Sm vacancy in LiSmO2 in I23 (in the growth that favours it most) was studied in ML-r2SCAN with HSE06 band edges (remark: further charges may be stable), where its formation energy with Fermi level in mid gap equals 1.00 eV.
1L PdS2 contacted by Co(0001) was studied in ML-r2SCAN+rVV10, where its unrelaxed work of separation equals 2.22 J/m².
Within ML-r2SCAN meta-GGA, monoclinic MgO8Ta2Zr in C2/c, monoclinic (remark: without LO-TO splitting) is found to have a top optical phonon of 852 cm⁻¹.
Within ML-r2SCAN meta-GGA, Zr3ZnGa3 in C2/m is found to have a plasma frequency of 2.58 eV.
orthorhombic Hg2Mg3S4Te in Cmcm, orthorhombic was studied in ML-r2SCAN+rVV10, where its bulk modulus equals 52 GPa.
trigonal BeN2Zr in P3m1, trigonal was studied in ML-r2SCAN meta-GGA, where its electronic permittivity by r2SCAN equals 7.34.
Within ML-r2SCAN meta-GGA, a-SiO2/(Lu,Sn)Ox/a-HfO2 (Lu:Sn = 50:50 in the interlayer) (remark: a learned potential made the glass; this method failed a lab check; the HfO2 is largely crystalline) is found to have a threshold shift of -0.131 V.
Within ML-r2SCAN+rVV10, the Bi_Ca + Ca_Bi antisite pair in rhombohedral Bi2Ca3S6 in R-3m, rhombohedral (charge: 0) is found to have an energy to exchange two nearby atoms of 0.46 eV.
Within ML-r2SCAN meta-GGA, Sn13Se24 in P-1 is found to have an energy of formation of -0.41 eV per atom.
Within ML-r2SCAN+rVV10 with HSE06 band edges, 1L MoSe2 contacted by Pb(110) (remark: this method failed a lab check) is found to have an electron barrier of 0.45 eV.
orthorhombic Sb3Sc4Te in Cmmm, orthorhombic was studied in ML-r2SCAN meta-GGA, where its shear modulus equals 43.1 GPa.
the Zr(0001)/ilmenite-structured ZnTiO3(0001) interface was studied in ML-r2SCAN+rVV10 with HSE06 band edges, where its electron barrier equals 0.76 eV.